According to ML-r2SCAN meta-GGA, Ag4 Hf1 O8 Pb1 Yb2 (Pca21) has an estimated E_gap of 0.16 eV.

According to ML-r2SCAN+D3, glassy Ga12Te88 (at.%) (remark: a learned potential made the glass) has an estimated Eg excluding tail states of 0.86 eV.

At the ML-HSE06 + SOC level, the GaP/HgZnSe (Hg fraction 0.1875) heterojunction, pseudomorphic on GaAs(001) (remark: this method failed a lab check) shows a ΔEc (Hg0.1875Zn0.8125Se relative to GaP) of -0.34 eV.

At the ML-r2SCAN+rVV10 level, monolayer BiOCl supported on TiSe2 shows an unrelaxed work of separation W_sep of 0.22 J m-2.

According to ML-r2SCAN meta-GGA, the (021) gamma-Li2BeSiO4 surface has a surface energy of 1.05 J m-2.

At the ML-r2SCAN+U level, O12 P3 Ti2 V1 (R-3c) (remark: without LO-TO splitting) shows a top zone-centre optical mode of 1153 1/cm.

According to ML-HSE06 hybrid DFT, the (110) As2 B6 Mn1 O13 surface (P42/mbc) (from the bulk band edges) has an ionization energy of 7.45 eV.

According to ML-r2SCAN+rVV10, CsThSe2F (P21/m) has an estimated E_gap of 2.93 eV.

At the ML-HSE06 hybrid DFT level, B3 Be3 Fe1 Li6 O12 (P-1) shows an estimated E_gap of 4.08 eV.

At the ML-r2SCAN meta-GGA level, Li3 S2 Sc3 Sn1 Te3 (Cmmm) shows a ρ(300 K) of 63 micro-ohm cm.

According to ML-r2SCAN meta-GGA, the interface between crystalline CaZrN2 and a-HfO2 (remark: a learned potential made the glass) has an unrelaxed work of separation of 2.19 J m-2.

At the ML-r2SCAN meta-GGA level, the (31-1) Hf1 W7 surface (C2/m) shows an E_vac − EF of 4.68 eV.